The ML-estimated static dielectric constant of Dy₄Ga₂O₉ lies near 10.2.

The ML-estimated conductivity effective mass of electrons of Ca1.15In1.45Ga0.25Sn0.15O4 lies near 0.51 m₀.

The ML-estimated electron work function of GeSb₂S₄ lies near 5.43 electron volts.

The ML-estimated average volume per atom of SrFe₂(RuS₄)₂ lies near 20.8 Å³.